Estimates from a network trained on simulations for possibly hypothetical materials

Task: estimate the ML-DFT (r2SCAN) result for melt-quenched amorphous Ir–Zr–Pt (57 at.% Ir, 38 at.% Zr and 5 at.% Pt) (remark: a learned potential made the glass).
Answer: formation energy E_f -0.71 eV/atom

Task: estimate the ML-DFT (r2SCAN) result for Rb₂La₂B₂O₇ (R3̄).
Answer: ε(0) 12.1